Machine-learning estimates, not calculations

Formula  Theory  Remark  Ideal work of separation [J m⁻²]
I4/m Ti5Se4 (100) with a Pm-3m RuAl (110) overlayer  estimated r2SCAN+rVV10  -  1.85
Fm-3m Al (110) with a P6/mmm HfB2 (10-11) overlayer  estimated r2SCAN+rVV10  -  2.68
In (101)/ZrSiO4 (100) (zircon type) stack  estimated r2SCAN+rVV10  this method failed a lab check: a work of adhesion's change between two substrates  0.59
Bi (0001)/PbO (001) (litharge type) stack  estimated r2SCAN+rVV10  this method failed a lab check: a work of adhesion's change between two substrates  0.31
P63/mmc Co(10-10) on I4/mmm Ca4Bi2O(001)  estimated r2SCAN+rVV10  this method failed a lab check: work of separation  1.44
F-43m GaSb (111)A with a P6/mmm CoSn (10-10) overlayer  estimated r2SCAN+rVV10  this method failed a lab check: work of separation  1.37
R-3m Ge4As2Te7 (0001) with a P6_3/mmc AuSn (0001) overlayer  estimated r2SCAN+rVV10  this method failed a lab check: work of separation  1.05
Pm-3m NiAl (110) with a P6_3/mmc Dy (10-10) overlayer  estimated r2SCAN+rVV10  -  2.62
Im-3m Nb(100) on R-3m LiRhO2(10-14)  estimated r2SCAN+rVV10  this method failed a lab check: work of separation  3.8
Fm-3m SnTe (110) with a Fm-3m SnF3 (110) overlayer  estimated r2SCAN+rVV10  -  0.38
P6_3mc PbI2 (0001) [4H polytype] with a P-3m1 Sm2O2Se (01-11) overlayer  estimated r2SCAN+rVV10  -  0.15
P-6m2 WN (0001) with a Pm-3m FeNi3 (111) overlayer  estimated r2SCAN+rVV10  -  5.54